These notes report only estimates from a machine-learned model of what the named methods would give, not calculations or measurements. Some random noise has been added.

In the ML-HSE06 description of the C interstitial in the first coordination shell of one Nb atom in place of a host Ge atom in Ge (Fd-3m), the neutral-pair binding energy (positive when the pair is more stable than its separate neutral parts) is 2.7 eV.
Here the pairing energy (isolated neutral defects minus neutral pair, positive if bound) for the first-neighbour pair formed by a single Co atom replacing Si and Cd on a host lattice site in silicon is given by ML-HSE06 as 0.57 eV.
The predicted trapping energy (energy released when the neutral cluster binds one more neutral interstitial) for a vacancy decorated with two S on adjacent substitutional sites in germanium with one Zn atom in an interstitial position attached, using ML-HSE06, is 3.60 eV.
ML-HSE06 predicts the neutral-pair binding energy (positive when the pair is more stable than its separate neutral parts) for the first-neighbour pair formed by a single Li atom replacing Ge and the C_i defect in germanium to be about 3.11 eV.
For Si containing a single Pd interstitial attached to the vacancy-dopant cluster C4V (remark: all defects neutral), we find the ML-HSE06 incremental interstitial binding energy to be 2.0 eV.
Applied to the first-neighbour pair formed by Re at a site normally held by Ge and Ru at an interstitial site in SiGe, ordered as zinc blende (the real alloy is random), ML-HSE06 gives the neutral-pair binding energy as about 1.8 eV.
The entry for a complex of Li at an interstitial site and one Ti atom in an interstitial position at nearest-neighbour separation in Si (Fd-3m) records the ML-HSE06 binding energy (neutral pair relative to its separate neutral parts, positive if bound) as about 0.8 eV.
